Output of a DFT surrogate for materials that may not exist.

Q: What does ML-r2SCAN give for La4Pd7Au in No. 2?
A: The predicted band gap Eg is 0.00 eV.

Q: What does ML-r2SCAN+rVV10 give for Si16H8F6O6S2 in No. 2?
A: The predicted band gap Eg is 2.36 eV.

Task: estimate the ML-r2SCAN+rVV10 result for BaSb2O4 in C2/m.
Answer: predicted band gap Eg 3.25 eV

Q: What does ML-r2SCAN give for Pb3Sn in P63/mmc?
A: The predicted band gap Eg is 0.00 eV.